the hexagonal SnKSb (11-20) surface (#186) was studied in ML-r²SCAN, where its surface energy σ equals 0.4 J/m2.

the tetragonal Sr2NiTi5 (102) surface (#140) was studied in ML-r²SCAN, where its surface energy σ equals 0.9 J/m2.

the monoclinic Pt5Sn2Ga14AlHf (101) surface (#5) was studied in ML-r²SCAN, where its surface energy σ equals 1.0 J/m2.

the hexagonal ZnAsO2F3 (11-20) surface (#176) was studied in ML-r2SCAN+rVV10, where its surface energy σ equals 0.4 J/m2.

the tetragonal Nb9Ti6Te3Se2 (001) surface (#86) was studied in ML-r²SCAN, where its surface energy σ equals 0.6 J/m2.

the triclinic CuLi3Sr13Ge7P12 (1-10) surface (#1) was studied in ML-r2SCAN+rVV10, where its surface energy σ equals 0.8 J/m2.

the orthorhombic V4Al4Mn4Hf3Si (150) surface (#71) was studied in ML-r²SCAN, where its surface energy σ equals 2.1 J/m2.

the tetragonal Nb4SiTe4 (210) surface (#140) was studied in ML-PBEsol, where its surface energy σ equals 0.1 J/m2.